| crystal | method | remark | density [g/cm3] |
|---|---|---|---|
| a-Fe0.56Co0.33Ta0.11 | ML-DFT-r2SCAN | a learned potential made the glass | 9.55 |
| a-Fe0.67Si0.16Cr0.09Nb0.08 | ML-DFT-r2SCAN | a learned potential made the glass | 7.16 |
| a-Ni0.58Si0.37P0.05 | ML-DFT-r2SCAN | a learned potential made the glass | 6.61 |
| amorphous La40B32Hf22K6 oxide | ML-r2SCAN+rVV10 | a learned potential made the glass | 5.90 |
| amorphous gallium yttrium titanium zirconium oxynitride (Ga0.45Y0.45Ti0.06Zr0.04O0.891N0.439) | ML-r2SCAN+rVV10 | a learned potential made the glass | 5.15 |
| a-Zn0.64La0.36O1.18 | ML-r2SCAN+rVV10 | a learned potential made the glass | 5.92 |
| a-Te0.65Ge0.23Se0.09Sb0.03 | ML-r2SCAN+rVV10 | a learned potential made the glass | 5.33 |
| a-Si0.37Zr0.27B0.19Y0.17O1.82 | ML-r2SCAN+rVV10 | a learned potential made the glass | 3.68 |